Rough figures, taken from calculations and perturbed at random

approximate DFT-r2SCAN gives C migration by the interstitial mechanism in TiSi2 [Fddd] (C54) a migration barrier height along [1 0 0] of 1.28 eV.

approximate DFT-r2SCAN gives Mn hopping between interstitial positions in anatase TiO₂ (q = +3, unpaired electrons: 4) an energy barrier for three-dimensional migration of 1.16 eV.

approximate DFT-r2SCAN gives Ar migration by the interstitial mechanism in ZnO [P63mc] (wurtzite, charge 0) a 2D migration barrier in the (0 0 1) plane of 0.21 eV.

approximate DFT-HSE06 gives He hopping between interstitial positions in bulk 2H-MoS₂ (q = 0) a 2D migration barrier in the (0 0 1) plane of 0.63 eV.

approximate DFT-r2SCAN predicts that H hopping between interstitial positions in rock-salt TaC has an energy barrier for three-dimensional migration of 0.43 eV.

approximate DFT-r2SCAN gives vanadium migration by the interstitial mechanism in InGaZnO4 [P2/m] (ordered crystalline, charge +4, unpaired electrons: 1) (remark: In r2SCAN a form with the displaced host atom further from the guest, or the host further rearranged, lies up to 0.4 eV below the lowest compact form) a migration barrier height along [0 1 0] of 1.54 eV.

approximate DFT-r2SCAN predicts that Mo hopping between interstitial positions in orthorhombic Si₂N₂O (q = +2, unpaired electrons: 4) has a migration barrier height along [0 0 1] of 0.1 eV.

approximate DFT-r2SCAN gives Au hopping between interstitial positions in zinc-blende GaP (q = +1) an energy barrier for three-dimensional migration of 0.45 eV.